# ML estimates for known or invented materials (not simulated directly)

anti-PbCl2-type cesium sulfide | ML-r2SCAN+rVV10 | estimated band-gap deformation potential dE_g/d ln V: -4.0 eV
Hf₃NbRu₂ [P4/mmm] | ML-r2SCAN+rVV10 | wavelength of the reflectance dip: 422 nm
InFeRh₄La₂ [P4/mmm] | ML-r2SCAN | ρ_0λ product: 30 ×10⁻¹⁶ Ω m²
KMnGeF₅ [C2/c], at 300 K | ML-r2SCAN+U | lattice thermal conductivity κ_l in the c direction: 1.0 W m⁻¹ K⁻¹
cubic Co₂MnSi(211) grown on hexagonal NbSe₂(0001) | ML-r2SCAN+rVV10 | work function difference (film minus the substrate): -1.6 eV
Li₂₄SrMn₃Cl₃₂ [I4/mmm] | ML-r2SCAN+U | spontaneous magnetization: 0.07 T
K2PdBr6 [I-4m2] | ML-r2SCAN+rVV10 | energy of zero-point lattice vibrations: 20 meV per atom
Mg₁₂Mn₄Co₇Ir [Fd3̄m] | ML-r2SCAN | largest frequency gap in the phonon band structure: 9 1/cm
Ba₂Au₃As [Fmmm] | ML-r2SCAN | real part of the dielectric function at 633 nm: 0
Y₃Ni₂Pb₇ [Cmmm] | ML-r2SCAN | real part of the dielectric function at 633 nm: -5
Al0.1875Ga0.8125N/In0.125Al0.375Ga0.5N on GaN(0001) | ML-HSE06+SOC | estimated bandgap of the first layer: 3.6 eV
ScTiS [P4/nmm] | ML-r2SCAN | intensity reflection coefficient at 650 nm: 47 %